Values estimated by a neural network.

| Compound | Symmetry | Functional | Intrinsic resistivity at 300 K [μΩ cm] |
|---|---|---|---|
| monoclinic Sr$_2$Mn$_2$P$_2$N | C2/m, No. 12 | ML-r²SCAN | 84 |
| tetragonal zirconium copper phosphide (Zr$_4$CuP) | P4/mcc, No. 124 | ML-r²SCAN | 66 |